Estimates for ideal, clean interfaces

Within ML-estimated r2SCAN+rVV10, TiS₂ (0001)/LaOCl (001) is found to have an ideal work of separation of 0.3 J/m². Within ML-estimated r2SCAN+rVV10, Sc(0001) on RuSi(110) (caesium chloride structure) (remark: this method has passed no lab check, and failed one on pairs that react) is found to have an ideal work of separation of 3.6 J/m². V (110)/NiSi (011) was studied in ML-estimated r2SCAN+rVV10, where its ideal work of separation equals 4.3 J/m². HoMg (100)/Sc₂Se₃ (001) was studied in ML-estimated r2SCAN+rVV10 (remark: this method failed a lab check: work of separation), where its ideal work of separation equals 1.9 J/m². Within ML-estimated r2SCAN+rVV10, Ti₂AlN (0001)/CaSe (100) (remark: this method failed a lab check: work of separation) is found to have an ideal work of separation of 1.5 J/m². Within ML-estimated r2SCAN+rVV10, Al (110)/body-centered cubic W (111) is found to have an ideal work of separation of 4.8 J/m². Within ML-estimated r2SCAN+rVV10, PtGe₂ (101)/Rh (110) is found to have an ideal work of separation of 3.6 J/m². Within ML-estimated r2SCAN+rVV10, Cmcm ZrSi(001) on P63/mmc SrIn2P2(0001) (remark: this method failed a lab check: work of separation) is found to have an ideal work of separation of 2 J/m². Within ML-estimated r2SCAN+rVV10, cubic TaN (100)/In (001) is found to have an ideal work of separation of 1.2 J/m². B₁₃C₂ (011̄2)/VIr₃ (100) was studied in ML-estimated r2SCAN+rVV10, where its ideal work of separation equals 5.9 J/m². ZrTe (101̄0)/Ni₂In₃ (101̄0) was studied in ML-estimated r2SCAN+rVV10, where its ideal work of separation equals 1 J/m². Within ML-estimated r2SCAN+rVV10, CaTi₂O₄ (010)/TaNi₃ (100) is found to have an ideal work of separation of 2.6 J/m². Within ML-estimated r2SCAN+rVV10, SrHg (100)/LaRu₂ (100) is found to have an ideal work of separation of 2.3 J/m². PdTe (101̄0)/Cu₂CdSiTe₄ (001) was studied in ML-estimated r2SCAN+rVV10 (remark: this method failed a lab check: work of separation), where its ideal work of separation equals 0.6 J/m². the Tl (0001)/Li₂CO₃ (001) interface was studied in ML-estimated r2SCAN+rVV10 (remark: this method failed a lab check: a work of adhesion's change between two substrates), where its ideal work of separation equals 0.4 J/m². Within ML-estimated r2SCAN+rVV10, P63/mmc Zr(10-11) on Cmcm ZrSi2(010) is found to have an ideal work of separation of 4.5 J/m². Mo₃Si (100)/Fe₂B (101) was studied in ML-estimated r2SCAN+rVV10, where its ideal work of separation equals 4.1 J/m². Within ML-estimated r2SCAN+rVV10, LaPb₃ (100)/cubic GeTe (100) (remark: this method failed a lab check: work of separation) is found to have an ideal work of separation of 1.1 J/m². BaZnOS (110)/KZnF₃ (100) was studied in ML-estimated r2SCAN+rVV10, where its ideal work of separation equals 1.1 J/m². Within ML-estimated r2SCAN+rVV10, LaOF (001)/monoclinic Al₂O₃ (100) is found to have an ideal work of separation of 0.9 J/m². Within ML-estimated r2SCAN+rVV10, Ta₂C (011̄1)/ZrRh₃ (100) is found to have an ideal work of separation of 5.2 J/m². Within ML-estimated r2SCAN+rVV10, Ni₃Si (100)/HfO₂ (001) [Pbca] (remark: this method failed a lab check: work of separation) is found to have an ideal work of separation of 2.1 J/m². TiRe (100)/CaZrO₃ (010) was studied in ML-estimated r2SCAN+rVV10 (remark: this method failed a lab check: work of separation), where its ideal work of separation equals 1.9 J/m². CdP₂ (100)/Ba₂BiSbO₆ (112̄0) was studied in ML-estimated r2SCAN+rVV10, where its ideal work of separation equals 0.8 J/m². CoPt (100)/Gd₃NbO₇ (100) was studied in ML-estimated r2SCAN+rVV10 (remark: this method failed a lab check: work of separation), where its ideal work of separation equals 1.8 J/m². Pt₅Se₄ (001)/Ga₃PO₇ (112̄0) was studied in ML-estimated r2SCAN+rVV10 (remark: this method failed a lab check: work of separation), where its ideal work of separation equals 1 J/m². Within ML-estimated r2SCAN+rVV10, MnTiO₃ (011̄2)/BiTaO₄ (010) is found to have an ideal work of separation of 1.2 J/m². Within ML-estimated r2SCAN+rVV10, Hf₅Si₃ (0001)/BaAgP (0001) (remark: this method failed a lab check: work of separation) is found to have an ideal work of separation of 2.2 J/m². ZrMo₂ (100)/Tc (101̄1) was studied in ML-estimated r2SCAN+rVV10, where its ideal work of separation equals 5.3 J/m². Within ML-estimated r2SCAN+rVV10, PtSi (011)/InGaO₃ (0001) (remark: this method failed a lab check: work of separation) is found to have an ideal work of separation of 2.9 J/m². HfMo₂ (110)/Ca₂Al₂O₅ (010) was studied in ML-estimated r2SCAN+rVV10 (remark: this method failed a lab check: work of separation), where its ideal work of separation equals 2.4 J/m². tetragonal YSi₂ (103)/Ni₃S₂ (213̄1) was studied in ML-estimated r2SCAN+rVV10, where its ideal work of separation equals 1.4 J/m².